Approximate values from a learned model for real and hypothetical materials (not calculations).

| formula | space group | case | theory | remark | result |
|---|---|---|---|---|---|
| Hf2H7GdO8S | P-1 | - | ML-r²SCAN+rVV10 | without LO-TO splitting | highest zone-center phonon frequency 3775 cm-1 |
| monoclinic TlWO2 | #13 | - | ML-r²SCAN+U | - | bulk modulus 84 GPa |
| hexagonal SrAuHg4 | #174 | - | ML-r2SCAN | - | shear modulus 9 GPa |
| La3Sc2Ta5O20 | P1 | (1-10) surface, from the bulk band edges | ML-HSE06 | - | ionization energy 7.5 eV |
| interface between Tl(0001) and BeO(11−20) (wurtzite structure) | - | - | ML-r²SCAN+rVV10 with HSE06 band edges | - | electron barrier 4.4 eV |
| junction between Ga0.4375In0.5625As and AlP0.75As0.25 on InAs0.5P0.5(001) | - | - | ML-HSE06 + spin-orbit coupling | this method failed a lab check | hole barrier from the first layer into the second 0.5 eV |
| takedaite (Ca3(BO3)2) | - | Sr_O | ML-HSE06 | further charges may be stable | transition level above valence band (+1/0) 4.5 eV |
| SrWSO5F2 | P21/c | O on F's site, in the growth that favours it most | ML-r²SCAN with HSE06 band edges | further charges may be stable | formation energy with Fermi level in mid gap 0.8 eV |
| amorphous Zr55Mg23Ba22 oxide | - | - | ML-r2SCAN | a learned potential made the glass | static dielectric constant 18 |
| hexagonal KAs | #189 | N_As, at the defect's most favorable μ limit | ML-r²SCAN+rVV10 with HSE06 band edges | further charges may be stable | formation energy with Fermi level in mid gap 2.2 eV |
| rhombohedral Mg2Al2O5 | #166 | - | ML-r²SCAN+rVV10 | - | predicted band gap 4.0 eV |
| non-crystalline Si0.45Mg0.38Sc0.17O0.934N0.4 | - | - | ML-r2SCAN | a learned potential made the glass | formation energy -2.5 eV/atom |